Machine-learning estimates, not calculations

| compound | system | theory | remark | result |
|---|---|---|---|---|
| monoclinic HfO2 | N_i interstitial beside an extra, interstitial lithium atom | ML-estimated HSE06 | shallow levels aren't counted | energy of the +4/+3 transition above the valence band top 0.96 eV |
| bulk hexagonal BN | substitutional W on the B sublattice paired with a vacancy on the B site | estimated HSE06 | - | charge-conserving binding energy for W_B(+2) + v_B(-1) → W_B–v_B(+1) 4.08 eV |
| α-quartz SiO2 | carbon replacing an oxygen atom paired with a silicon vacancy | ML-predicted HSE06 | - | neutral-state association energy 6.77 eV |
| β-Si3N4 | extra Be atom between lattice sites and the Ge-on-Si substitution on neighbouring sites | ML-predicted HSE06 | shallow levels aren't counted | +2/0 ionization level above the VBM 2.65 eV |